Estimates, from a fitted model

ML-estimated dielectric constant
Sr1.4Ni0.6FeNbMo0.02O6.06 25.9
KPN2 9.4
aluminium monoselenide 8.4
K2Cd2Si2S7 8.4
Sr$_3$MgO$_4$ 13.3
Ag$_{0.35}$Bi$_{0.55}$Br$_{1.4}$Cl$_{0.6}$ 17.4
Mg$_3$(BS$_3$)$_2$ 8.5
Ca$_{0.79}$Sr$_{0.21}$MnO$_3$ 36.3